Estimates for ideal, clean interfaces

estimated r2SCAN+rVV10 predicts that TaRu (111) on top of FeNi (001) has an interfacial work of separation of 4.23 J/m^2.
estimated r2SCAN+rVV10 predicts that the B-terminated AlB₂ (0001)–Ag (001) interface (remark: this method has passed no lab check, and failed one on pairs that react) has an interfacial work of separation of 2.05 J/m^2.
estimated r2SCAN+rVV10 gives Ir₃Si (101) on top of Mg₂Sn (110) (remark: this method failed a lab check: work of separation) an interfacial work of separation of 2.86 J/m^2.
estimated r2SCAN+rVV10 predicts that I4/mmm Gd2BiO2(001) on P6/mmm ThNi2(10-11) has an interfacial work of separation of 2.38 J/m^2.
estimated r2SCAN+rVV10 gives YRh₂ (100) on top of ZnO (101̄0) (remark: this method failed a lab check: work of separation) an interfacial work of separation of 2.7 J/m^2.
estimated r2SCAN+rVV10 predicts that Nb₅N₆ (0001) on top of Be₂C (111) (remark: this method failed a lab check: work of separation) has an interfacial work of separation of 2.53 J/m^2.
estimated r2SCAN+rVV10 predicts that Li (110) on top of SrCN₂ (011̄2) (remark: this method failed a lab check: work of separation) has an interfacial work of separation of 0.67 J/m^2.
estimated r2SCAN+rVV10 gives LaGaO₃ (001) on top of BiFeO₃ (112̄0) an interfacial work of separation of 2.89 J/m^2.
estimated r2SCAN+rVV10 gives Ti (101̄0) on top of MnIr (101) an interfacial work of separation of 4.68 J/m^2.
estimated r2SCAN+rVV10 gives Ta₂GaC (0001) on top of AgCl (100) (remark: this method failed a lab check: work of separation) an interfacial work of separation of 2.42 J/m^2.
estimated r2SCAN+rVV10 predicts that TlSbTe₂ (101̄4) on top of BaAgP (101̄0) has an interfacial work of separation of 0.89 J/m^2.
estimated r2SCAN+rVV10 gives GeSb₂Te₄ (0001) on top of PbF₂ (111) an interfacial work of separation of 0.34 J/m^2.
estimated r2SCAN+rVV10 predicts that YCu₅ (101̄0) on top of Pr₂O₂S (011̄1) (remark: this method failed a lab check: work of separation) has an interfacial work of separation of 1.22 J/m^2.
estimated r2SCAN+rVV10 predicts that P-62m Pt2Ge(10-11) on Pm-3n V3Ge(100) has an interfacial work of separation of 4.15 J/m^2.
estimated r2SCAN+rVV10 gives WN (0001) on top of Ca₃BiN (110) (remark: this method failed a lab check: work of separation) an interfacial work of separation of 2.48 J/m^2.
estimated r2SCAN+rVV10 predicts that P21/m NbSe3(10-1) on Pnma PtSi(100) has an interfacial work of separation of 0.69 J/m^2.
estimated r2SCAN+rVV10 predicts that MoSi₂ (101) on top of RuAl (100) has an interfacial work of separation of 5.93 J/m^2.
estimated r2SCAN+rVV10 gives LaNi₂ (111) on top of WN (0001) an interfacial work of separation of 4.18 J/m^2.
estimated r2SCAN+rVV10 predicts that SiGe (110) on top of YScO₃ (001) has an interfacial work of separation of 1.95 J/m^2.
estimated r2SCAN+rVV10 gives TaN (112̄0) [P6̄m2] on top of ZnO (112̄0) (remark: this method failed a lab check: work of separation) an interfacial work of separation of 2.69 J/m^2.
estimated r2SCAN+rVV10 predicts that ScS (100) on top of Y₂BiO₂ (001) has an interfacial work of separation of 1.49 J/m^2.
estimated r2SCAN+rVV10 predicts that Nb₅Ge₃ (110) on top of t-HfO₂ (100) (remark: this method failed a lab check: work of separation) has an interfacial work of separation of 2.2 J/m^2.
estimated r2SCAN+rVV10 gives In (001) on top of hexagonal CdSe (112̄0) (remark: this method failed a lab check: work of separation) an interfacial work of separation of 0.49 J/m^2.
estimated r2SCAN+rVV10 gives Fd-3m C(111) on R-3 CrGeTe3(0001) an interfacial work of separation of 1.92 J/m^2.
estimated r2SCAN+rVV10 predicts that TiAl(101) on YAlO3(010) (orthorhombic perovskite structure) (remark: this method failed a lab check: a work of adhesion's change between two substrates) has an interfacial work of separation of 2.61 J/m^2.
estimated r2SCAN+rVV10 predicts that Pd₇Se₄ (110) on top of CoSn₂ (100) has an interfacial work of separation of 2.33 J/m^2.
estimated r2SCAN+rVV10 predicts that Rh (111) on top of CuAl (001) has an interfacial work of separation of 4.31 J/m^2.
estimated r2SCAN+rVV10 gives Pm-3m PdCu3(110) on I-43m Pd16S7(110) an interfacial work of separation of 3.17 J/m^2.
estimated r2SCAN+rVV10 gives VNi₃ (101) on top of NiSb (101̄1) an interfacial work of separation of 3.94 J/m^2.
estimated r2SCAN+rVV10 predicts that the YAlO₃ (001)–Pt (001) interface (remark: this method failed a lab check: a work of adhesion's change between two substrates) has an interfacial work of separation of 1.64 J/m^2.
estimated r2SCAN+rVV10 gives Nd (0001) on top of Ta₂C (0001) an interfacial work of separation of 3.17 J/m^2.
estimated r2SCAN+rVV10 predicts that Fm-3m LaH2(111) on P42/mnm Ti2N(110) has an interfacial work of separation of 2.02 J/m^2.